Q: What does ML-r²SCAN+rVV10 give for MgGa2Te2O2 (space group #1)?
A: The shear modulus is 26.0 GPa.

Q: What does ML-r2SCAN give for SrNiGa6 (space group R-3m)?
A: The shear modulus is 34.9 GPa.